Predictions of a model fitted to DFT:

Formula & Space group & Theory & Remark & Result \\
\hline
Fe-Sr-Th compound Fe₂Sr₃Th & #119 & ML-r2SCAN & - & d ln M/d ln V 0.48 \\
AgMg(110) on ZnGa2O4(001) (spinel structure) & - & ML-r2SCAN+rVV10 & this method failed a lab check & Wad (capped at 2γ_metal) 1.53 J/m² \\